These calculated values have been blurred a little, so none is exact

Al2O3 (C2/m), W migration by the interstitial mechanism, θ-phase, charge +2, unpaired electrons: 2 by approximate r2SCAN => migration barrier along [0 1 0] 0.89 eV
HfO2 (P21/c), H migration by the interstitial mechanism, monoclinic, charge +1 by approximate r2SCAN => migration energy barrier Em parallel to the (1 0 0) plane 1.05 eV
monoclinic ordered Hf₀.₅Zr₀.₅O₂ (Pc), complex formed by a titanium substitutional on hafnium and a strontium substitutional on hafnium, an ordered alloy by approximate HSE06 => binding energy for Sr_Hf²⁻ + Ti_Hf⁰ ⇌ (Sr_Hf-Ti_Hf)²⁻ (positive = bound) 0.54 eV
diamond-cubic elemental silicon, Nᵢ diffusion, charge state -1 by approximate HSE06 => 3D migration energy barrier Em 0.24 eV
β-Ga2O3 (C2/m), F on O's site next to Ti on Ga's site by approximate HSE06 => binding energy for Fermi level at the host's own trapped hole's level (positive = bound) -0.74 eV
cubic diamond (carbon), complex formed by a substitutional sulfur atom and a substitutional sulfur atom by approximate HSE06 => E(−/0) - E_VBM 3.81 eV
zinc-blende Si₀.₅Ge₀.₅, complex formed by a phosphorus substitutional on silicon and a phosphorus substitutional on germanium, an ordered alloy by approximate HSE06 (remark: P_Ge–P_Si can rearrange into a lower defect; P_Si(+1) can rearrange into a lower defect) => binding energy for P_Ge⁺ + P_Si⁺ + 2 e⁻ ⇌ (P_Ge-P_Si)⁰ (positive = bound) 0.7 eV
ZnO (P63mc), In migration by the vacancy mechanism, wurtzite, on Zn's site, paired with a vacancy of Zn, charge -1 by approximate r2SCAN => migration energy barrier Em parallel to the (0 0 1) plane 0.79 eV
MgO (Fm-3m), B on Mg's site next to Sc on Mg's site by approximate HSE06 => E(0/+) - E_VBM 6.11 eV
hafnon (hafnium orthosilicate), complex formed by a hydrogen interstitial defect and a silicon-on-hafnium antisite defect by approximate HSE06 (remark: some electrons of Si_Hf–H_i(-3) may be the host's own) => binding energy for Si_Hf²⁻ + Hᵢ⁻ ⇌ (Si_Hf-Hᵢ)³⁻ (positive = bound) -0.08 eV
wurtzite gallium(III) nitride, complex formed by a gallium vacancy and a calcium substitutional on gallium by approximate HSE06 (remark: Ca_Ga–v_Ga(+1) can rearrange into a lower defect; the host may rearrange around Ca_Ga–v_Ga(+1); Ca_Ga–v_Ga can rearrange into a lower defect) => binding energy for Ca_Ga⁰ + V_Ga⁺ ⇌ (Ca_Ga-V_Ga)⁺ (positive = bound) 2.16 eV
fluorite-type calcium difluoride, Alᵢ diffusion, charge state +1 by approximate HSE06 => 3D migration energy barrier Em 0.88 eV
anatase titania (I4₁/amd), complex formed by an yttrium substitutional on titanium and a niobium substitutional on titanium by approximate HSE06 => binding energy for Nb_Ti⁺ + Y_Ti⁻ ⇌ (Nb_Ti-Y_Ti)⁰ (positive = bound) -0.22 eV
zinc-blende gallium(III) arsenide, complex formed by a boron substitutional on gallium and an arsenic-on-gallium antisite defect by approximate HSE06 => binding energy for As_Ga⁰ + B_Ga⁰ ⇌ (As_Ga-B_Ga)⁰ (positive = bound) 0.28 eV
tetragonal strontium titanium oxide (I4/mcm), complex formed by a strontium vacancy and a niobium substitutional on titanium by approximate HSE06 (remark: sensitive to the host's soft mode; the perfect host can distort, which the reference lacks; the host may rearrange around Nb_Ti–v_Sr(+2); a lower state of Nb_Ti–v_Sr(+2) may be missing; the host may rearrange around v_Sr(0)) => binding energy for Nb_Ti⁺ + V_Sr⁰ + h⁺ ⇌ (Nb_Ti-V_Sr)²⁺ (positive = bound) 0.29 eV
4H-SiC (P63mc), F on C's site next to a vacancy of C by approximate HSE06 => E(−/0) - E_VBM 2.11 eV
W (Im-3m), B migration by the interstitial mechanism, bcc by approximate r2SCAN => 3D migration energy barrier Em 1.49 eV
baddeleyite (zirconium oxide), complex formed by a magnesium substitutional on zirconium and a gallium substitutional on zirconium by approximate HSE06 (remark: the host may rearrange around Ga_Zr–Mg_Zr(0); the host may rearrange around Ga_Zr–Mg_Zr(-1)) => E_CBM - E(−/0) 4.33 eV
sinoite (disilicon dinitride oxide), complex formed by an oxygen-on-nitrogen antisite defect and an aluminum substitutional on silicon by approximate HSE06 => binding energy for EF at midgap (positive = bound) 1.69 eV
bixbyite scandium(III) oxide, Cuᵢ diffusion, charge state +1 by approximate HSE06 => 3D migration energy barrier Em 0.29 eV
rutile germanium oxide, complex formed by a silicon substitutional on germanium and a gallium substitutional on germanium by approximate HSE06 => binding energy for Ga_Ge⁻ + Si_Ge⁰ ⇌ (Ga_Ge-Si_Ge)⁻ (positive = bound) 0.26 eV
β-trisilicon tetranitride (P6₃/m), complex formed by a silicon vacancy and a titanium substitutional on silicon by approximate HSE06 (remark: Ti_Si–v_Si(-4) may not be converged; Ti_Si–v_Si can rearrange into a lower defect; v_Si(-4) may not be converged; v_Si can rearrange into a lower defect) => binding energy for Ti_Si⁰ + V_Si⁴⁻ ⇌ (Ti_Si-V_Si)⁴⁻ (positive = bound) 1.37 eV
BN (P63/mmc), S migration by the interstitial mechanism, hexagonal, charge 0 by approximate r2SCAN => migration energy barrier Em parallel to the (0 0 1) plane 0.12 eV
cuprite dicopper oxide, Geᵢ diffusion, charge state +2 by approximate HSE06 => 3D migration energy barrier Em 0.27 eV
zinc-blende gallium(III) antimonide, Snᵢ diffusion, charge state +2 by approximate r2SCAN => 3D migration energy barrier Em 1.52 eV
wurtzite AlN (P63mc), C on N's site next to Mg on Al's site by approximate HSE06 (remark: C_N–Mg_Al(+5) can rearrange into a lower defect; C_N–Mg_Al(+5) may not be converged; C_N–Mg_Al(+4) can rearrange into a lower defect; C_N–Mg_Al(+4) may not be converged) => E(4+/5+) - E_VBM 0.5 eV
tetragonal stannous oxide, complex formed by a hydrogen interstitial defect and a nitrogen substitutional on oxygen by approximate HSE06 => binding energy for EF at the VBM (positive = bound) 0.51 eV
hexagonal lanthanum(III) oxide, Auᵢ diffusion, charge state +1 by approximate HSE06 => migration energy barrier Em parallel to the (0 0 1) plane 0.77 eV
α-quartz silicon dioxide, complex formed by a zirconium substitutional on silicon and an aluminum substitutional on silicon by approximate HSE06 => binding energy for EF at midgap (positive = bound) -0.02 eV